Surrogate-model predictions for real and hypothetical materials.

We ran ML-r²SCAN on Mg₂MoO₇S (space group P2₁) and found that its shear modulus is 30.4 GPa.
When Ca₂SrO₆ (space group P-1) is calculated with ML-r²SCAN, the shear modulus is 46.4 GPa.